A fitted model's guesses.

ML-r²SCAN predicts that AlSrBaMgOx glass (Al:Sr:Ba:Mg = 35:28:18:19) (remark: a learned potential made the glass) has a DC dielectric constant of 11.8. ML-r2SCAN with HSE06's shift gives La–Bi–Si glass (20 at.% La, 14 at.% Bi and 66 at.% Si) (remark: a learned potential made the glass; this method failed a lab check) a predicted band gap energy by the Tauc method of 1.50 eV. ML-r²SCAN gives the (112̄3) face of rhombohedral calcium metaplumbate in #148 an IP of 5.95 eV. ML-r²SCAN gives the Al₂O₃–AlPb interface (remark: a learned potential made the glass) a work of separation with slabs frozen at the interface geometry of 0.78 J/m2. ML-r²SCAN gives TiAlVZn in P21 an intraband plasma frequency of 2.33 eV. ML-r²SCAN predicts that monoclinic N₆Si₂Zn₅ in #15 has a ΔE_f of -0.55 eV per atom. ML-r²SCAN gives a dilute Cu solute in Gd in Im-3m a dissolution energy from the elemental solute of 0.32 eV. ML-HSE06 predicts that a Cl-on-S substitution in trigonal lanthanum oxysulfide in #164 (remark: further charges may be stable) has a (+/0) defect level above the top of the valence band of 3.90 eV.